Surrogate-model predictions

| formula | symmetry | case | method | remark | result |
|---|---|---|---|---|---|
| wurtzite BeO | P6<sub>3</sub>mc | C–Ni defect pair (C<sub>O</sub>–Ni<sub>Be</sub>) | estimated HSE06 hybrid DFT | - | complex binding energy for C<sub>O</sub><sup>2-</sup> + Ni<sub>Be</sub><sup>2-</sup> -> (C<sub>O</sub>-Ni<sub>Be</sub>)<sup>4-</sup> (> 0 is attractive) -1.01 eV |
| ferroelectric orthorhombic HfO<sub>2</sub> | - | Lu–W defect pair (Lu<sub>Hf</sub>–W<sub>Hf</sub>) | ML-HSE06 hybrid DFT | - | complex binding energy for E<sub>F</sub> = E<sub>v</sub> + E<sub>g</sub>/2 (> 0 is attractive) 0.42 eV |
| alpha-Al2O3 | R-3c | Sn on Al's site next to Ta on Al's site | ML-estimated HSE06 hybrid DFT | shallow levels aren't counted | (+/2+) level relative to the valence band maximum 4.41 eV |
| rhombohedral TaLiO<sub>3</sub> | - | Pd diffusing interstitially, 1+ charge state | ML-predicted r2SCAN meta-GGA | - | migration barrier 1.29 eV |
| wurtzite GaN | P63mc | C on Ga's site next to interstitial Mn | surrogate HSE06 hybrid DFT | shallow levels aren't counted | (0/+) level relative to the valence band maximum 2.9 eV |
| monoclinic ZnGaInO<sub>4</sub> | P2/m | Ba–Mn defect pair (Ba<sub>Ga</sub>–Mn<sub>Zn</sub>), ordered mixed crystal | surrogate HSE06 hybrid DFT | - | complex binding energy for neutral defects (> 0 is attractive) 0.63 eV |
| GaP | F-43m | O migration by the vacancy mechanism, zinc-blende, on P's site, paired with a vacancy of P, charge +2 | ML-predicted HSE06 hybrid DFT | - | migration barrier 2.77 eV |
| antiferrodistortive TiSrO<sub>3</sub> | - | Fe–Sc defect pair (Fe<sub>Ti</sub>–Sc<sub>Ti</sub>) | estimated HSE06 hybrid DFT | - | complex binding energy for neutral defects (> 0 is attractive) 0.58 eV |
| α-quartz SiO<sub>2</sub> | P3<sub>2</sub>21 | vacancy–Cr defect pair (Va<sub>Si</sub>–Cr<sub>i</sub>) | ML-HSE06 hybrid DFT | - | complex binding energy for Va<sub>Si</sub><sup>3-</sup> + Cr<sub>i</sub><sup>0</sup> -> (Va<sub>Si</sub>-Cr<sub>i</sub>)<sup>3-</sup> (> 0 is attractive) 4.53 eV |
| c-BAs | - | Ag on B's site next to Zn on B's site | ML-predicted HSE06 hybrid DFT | - | complex binding energy for Ag<sub>B</sub><sup>+</sup> + Zn<sub>B</sub><sup>-</sup> + h⁺ -> (Ag<sub>B</sub>-Zn<sub>B</sub>)<sup>+</sup> (> 0 is attractive) 0.51 eV |
| monoclinic ZrHfO<sub>4</sub> | Pc | Al–As defect pair (Al<sub>Hf</sub>–As<sub>Zr</sub>), ordered mixed crystal | surrogate HSE06 hybrid DFT | - | complex binding energy for E<sub>F</sub> = E<sub>v</sub> + E<sub>g</sub>/2 (> 0 is attractive) 0.53 eV |
| ZB GaAs | - | Cu–Mn defect pair (Cu<sub>Ga</sub>–Mn<sub>i</sub>) | ML-HSE06 hybrid DFT | shallow levels aren't counted | donor ionization energy (0/+) 1.11 eV |
| tetragonal HfSiO<sub>4</sub> | I4<sub>1</sub>/amd | B–F defect pair (B<sub>Si</sub>–F<sub>i</sub>) | ML-HSE06 hybrid DFT | - | complex binding energy for neutral defects (> 0 is attractive) 1.77 eV |
| 4H-SiC | P63mc | B on C's site next to Te on Si's site | ML-estimated HSE06 hybrid DFT | shallow levels aren't counted | (-/+) level relative to the valence band maximum 2.85 eV |
| fluorite-type CaF<sub>2</sub> | - | Au diffusing interstitially, 1+ charge state | ML-r2SCAN meta-GGA | - | migration barrier 1.27 eV |
| monoclinic ZrO<sub>2</sub> | - | As–Hf defect pair (As<sub>O</sub>–Hf<sub>Zr</sub>) | ML-HSE06 hybrid DFT | - | complex binding energy for As<sub>O</sub><sup>3+</sup> + Hf<sub>Zr</sub><sup>0</sup> -> (As<sub>O</sub>-Hf<sub>Zr</sub>)<sup>3+</sup> (> 0 is attractive) 0.11 eV |